Surrogate-model predictions

[estimated r²SCAN+rVV10] Zr2Se(010) [Pnnm] grown on Ru(0001) [P63/mmc]: separation work = 3.83 J/m2